Estimates, from a fitted model

# ML-estimated energy gap [electron-volts]; ML-estimated optical dielectric constant; ML-estimated incompressibility [GPa]; ML-estimated fusion temperature [K]
KAlS2: 4.5 3.63 26.9 1266
AsO2F: 4.8 2.79 28.2 566
AsN: 2.1 6.9 49.9 882
LaYbTe3 (Pnma): 0.73 11.2 49.2 1603
V3Na2O8 (P4bm, No. 100): 0.57 3.94 48.1 1084
Ba2SmAlTe5: 1.4 7.0 32.4 1431
Ni6Si6S24H12: 2.3 5.4 32.0 917
PdCu2O2: 0.75 8.6 118 1348
Bi3Cs4S10: 1.6 5.2 17.1 810
Al3Ga0.9B0.1O6: 7.1 2.88 186 1934
TiMn3Bi4S13: 0.9 11.0 42.1 1070
GaCuO0.4S1.6: 2.3 6.2 93 1375
Lu0.6Yb0.4VO4: 3.6 3.86 146 2073
Ga3LiO5: 4.9 3.19 115 1715
Ge0.02Pb0.98Se0.97S0.03: 0.24 22.5 51 1288
Cd4OSe2Te: 1.2 6.9 56 1266